At the ML-HSE06+SOC level, the junction between Ge and ZnSe₁₋ₓTeₓ (x = 0.125), pseudomorphic on GaAs(001) (remark: this method failed a lab check) shows an electron barrier from the first layer into the second of 0.10 eV.
According to ML-r2SCAN with HSE06 band edges, a nitrogen-for-sulfur substitution in Ir₂S₃ [Pbcn] (remark: further charges may be stable) has a transition level above valence band (0/-1) of 0.28 eV.
At the ML-r2SCAN+rVV10 with HSE06 band edges level, BeSe(110) contacted by PdCu₃(110) (remark: this method failed a lab check) shows an electron barrier of 1.71 eV.
At the ML-r²SCAN level, Pd₆Sn₂Zr [P6̄] shows a bulk modulus of 154 GPa.
According to ML-r2SCAN+rVV10 with HSE06 band edges, LiH(100) contacted by YAg(100), coincidence cell 2 (remark: this method failed a lab check) has an electron barrier of 0.88 eV.
According to ML-r2SCAN+rVV10, the orthorhombic perovskite-structured NaTaO₃(010)/Hf(0001) interface (remark: this method failed a lab check) has a work of separation of 1.32 J/m².
At the ML-r2SCAN+rVV10 level, I-42d CuAlS2(110) on I4/mmm TaNi2(110) (remark: this method failed a lab check) shows a work of separation of 2.20 J/m².
According to ML-r2SCAN+rVV10, a (001)-oriented Ba₅PtHf₄O₁₄ surface [P4/m] has an ionization energy of 3.32 eV.